According to ML-DFT (r2SCAN), melt-quenched amorphous Ta₀.₄₂Si₀.₃₉Al₀.₁₉O₁.₇N₀.₂₈ (remark: a learned potential made the glass) has a formation energy per atom (ΔEf) of -2.65 eV atom⁻¹.